All results below come from a machine-learned surrogate that estimates what the named method would give; none is a calculation or measurement. Some random noise has been added.

The ML-estimated r2SCAN+rVV10 prediction for the relaxed separation work (lower of the values for leaving the impurity on the film or on the substrate) of Au(111) on ζ-Fe2N-structured W$_{2}$C(111) with 13.2 atoms of B per square nanometre between them (remark: this method has passed no lab check, and failed one on pairs that react) is 2.1 J/m^2.
When a dopant-vacancy complex of composition Be2In2V in diamond cubic Si (Fd-3m) is treated with ML-estimated HSE06 hybrid DFT, the overall cluster binding energy (all species neutral, positive when more stable than the fully separated parts) is 6.10 eV.
For a system consisting of a single Be atom replacing Si at the Si(110) face beneath a layer of Pt$_{3}$In (remark: an idealized interface), the ML-estimated r2SCAN meta-GGA segregation energy (dopant energy at the best interface site minus that inside the semiconductor) is -2.5 eV.
ML-estimated r2SCAN+rVV10 puts the separation energy per unit area (after relaxation, impurity kept on the side that minimizes the energy) for the RuAl(110)/rock salt-structured VC(001) stack with 2.6 atoms/nm² of F between the layers (remark: this method has passed no lab check, and failed one on pairs that react) at about 2.04 J/m^2.
Result for the Al(001)/Ti-terminated aluminium diboride-structured TiB$_{2}$(0001) interface with H at a dose of 9.5e14 cm^-2 (remark: not checked against measurements), ML-estimated r2SCAN meta-GGA level, relaxed work of separation (impurity left on the energetically preferred surface): 1.78 J/m^2.
Question: For an interstitial vanadium atom at the interface of Si(110) with an overlayer of HfGe (remark: an idealized interface), what is the energy of segregation (dopant at the optimal interface site minus dopant in the semiconductor) in ML-estimated r2SCAN meta-GGA? Answer: -2.47 eV.
Here the relaxed interfacial work of separation for the Ru(0001)/BaO-terminated cubic perovskite-structured BaZrO$_{3}$(001) junction incorporating 13.3 atoms/nm² of H (remark: not checked against measurements) is given by ML-estimated r2SCAN meta-GGA as 0.9 J/m^2.
Here the binding energy (neutral defects, energy cost of separating the pair) for the P–Mn complex (P_{O}–Mnᵢ) in rutile germanium oxide (P4₂/mnm) is given by ML-estimated HSE06 hybrid DFT as 2.7 eV.
